Surrogate-model predictions for materials that may not exist (not first-principles results):

With ML-DFT (r2SCAN), we obtain for cubic Hf2ReIn(100) surface [Fm-3m] a work function of 3.72 eV.
With ML-DFT (r2SCAN), we obtain for monoclinic BiRh2Se3(001) surface [P2_1] an adsorption energy of S by r2SCAN of 0.07 eV.
With ML-r²SCAN+rVV10 and HSE06, we obtain for tetragonal NbTl3Br4F3 [I4/mmm] an electronic permittivity of 3.93.
Calculations on monoclinic RaSn2Cl6 [C2/m] with ML-r²SCAN+rVV10 yield an energy of formation of -1.76 eV/atom.
Calculations on amorphous 48.8Al2O3·42.5BaO·8.7La2O3 with ML-r²SCAN+rVV10 (remark: a learned potential made the glass) yield a Young's modulus of 76 GPa.
Calculations on orthorhombic Si7GeRh8(010) surface [F222] with ML-DFT (r2SCAN) yield a work function of 4.80 eV.
With ML-DFT (r2SCAN), we obtain for cubic Sr3Ca7Mg6In(310) surface [Pn-3] a work function of 2.90 eV.
With ML-r²SCAN+rVV10, we obtain for amorphous Sn10Ag8Se72S10 (remark: a learned potential made the glass) a formation energy of -0.01 eV/atom.
Calculations on a dilute Zr solute in Nb [Im-3m] with ML-DFT (r2SCAN) yield a heat of solution from its element of 0.41 eV.
Calculations on amorphous Si61Te39 with ML-DFT (r2SCAN) (remark: a learned potential made the glass) yield a static dielectric constant of 12.8.
Calculations on tetragonal Cu2MnGeSe4 [I-42m] (at 300 K) with ML-DFT (r2SCAN) yield an isotopically pure lattice thermal conductivity of 4.9 W/(m K).
Calculations on amorphous Hf72Ga28 oxide with ML-DFT (r2SCAN) (remark: a learned potential made the glass) yield a static dielectric constant of 17.0.